MgCuLaS₃ in P2₁/m / ML-r2SCAN+rVV10 (remark: without LO-TO splitting) / highest-frequency Γ mode without LO–TO splitting 327 cm-1
BiGa₆TiRbS₁₂ in P2₁/m / ML-r2SCAN meta-GGA / mh* 13.5 m_0
Nb3Te5 in C2/m, (40-1) surface / ML-r2SCAN+rVV10 / workfunction 4.85 eV
non-crystalline Ca₅₅Ge₁₀Se₃₅ / ML-r2SCAN+rVV10 (remark: a learned potential made the glass) / energy of formation -1.26 eV/atom